compound & space group & system & method & remark & result \\
\hline
NaUO2(AsO4) & P-1 & - & ML-DFT (r2SCAN) & - & energy offset ΔE to the next same-spin valence band 0.047 eV \\
Mg2Si2As3P & C2 & - & ML-r2SCAN+rVV10 and r2SCAN & - & max. thickness-mode k² 0.30 % \\
Ag(111)/B-ended aluminium diboride-structured ScB2(0001) interface & - & - & ML-r2SCAN+rVV10 & this method failed a lab check & work of adhesion (capped at twice the metal surface energy) 2.44 J/m² \\
Cr(110)/molybdenum disilicide-structured MoSi2(101) interface & - & - & ML-r2SCAN+rVV10 & this method failed a lab check & contact angle 69 ° \\
PdCaCo2F8 & P-1 & - & ML-r2SCAN+U shifted to the HSE06 gap & - & Δn(λ → ∞) 0.161 \\
SbP3Au16Br4 & Cccm & - & ML-r2SCAN+rVV10 & - & cohesive energy per atom 3.36 eV atom⁻¹ \\
La2MgSn2 & Pm-3n & - & ML-DFT (r2SCAN) & - & unscreened intraband plasma energy 2.07 eV \\
BiTiPaO6 & P312 & - & ML-DFT (r2SCAN) & - & electron effective mass along [001] 5.5 m0 \\
Mn11ScGe11O33(TlO3) & P1 & - & ML-r2SCANh & - & magnetization M 0.055 μ_B/atom \\
MgLa4Cr6O16 & C2/m & Vac_O⁰ & ML-DFT (r2SCAN) & - & vacancy-induced Δμ_tot -0.003 Bohr magnetons \\
Nb3Fe2Bi4MoW3 & Cmmm & - & ML-DFT (r2SCAN) & - & imaginary part of the interband dielectric function at 0.5 eV 43.0 \\
Sc2Pt3Al5 & Ibam & - & ML-DFT (r2SCAN) & - & absorption cross section per unit volume of a small sphere in water from 400 to 700 nm 16.4 μm²/μm³ \\
HfNiC2 & P4/nmm & - & ML-DFT (r2SCAN) & - & imaginary part of the interband dielectric function at 5 eV 7.94 \\
K2Na4Pd3Br3Cl9 & R3m & - & ML-r2SCAN+rVV10 shifted to the HSE06 gap & - & nc(589 nm) 1.85 \\
HfCo2ScB & C2 & - & ML-DFT (r2SCAN) & - & unscreened intraband plasma energy 2.34 eV \\
La2SnZn & Amm2 & - & ML-DFT (r2SCAN) & - & elastic constant C66 45.4 GPa \\